Estimates, from a fitted model

# ML-estimated total thermal conductivity [W/(m K)]; ML-estimated polycrystalline Young's modulus [GPa]; ML-estimated enthalpy of formation from the elements [eV/atom]; ML-estimated melting point [K]; ML-estimated hardness [GPa]
EuAgSe2, 0.97 56 -1.30 1400 1.3
K4Cd2GeP4, 1.35 39 -0.47 1085 2.7
Eu4GdB3O10, 2.80 120 -3.26 1759 7.3
Ho1.8Y0.2Se3, 1.18 78 -2.09 1839 2.8
FeSiAg8S7, 0.358 41 -0.31 1048 1.2
Sc5Bi3O12, 2.79 150 -2.85 1785 7.5
Ag3NbS3.5Se0.5, 0.64 32 -0.52 1129 1.6
Ag8SiSe6, 0.247 34 -0.23 1076 1.0
Sr0.94Sn0.06S, 3.65 80 -2.33 2237 2.4
Tm0.96Se0.8Te0.2, 10.5 80 -1.91 2240 2.8
ErSbO4, 5.6 180 -2.70 2036 7.0
CdMn2GeS6 (space group R3, No. 146), 1.41 63 -0.74 1227 3.3
Ga5S4, 2.37 69 -0.80 1092 2.5
K2TeWO6, 1.19 53 -1.96 1064 3.0
YPdIn, 13.1 80 -0.86 1579 3.4
SnB4Se7, 2.27 61 -0.28 998 4.0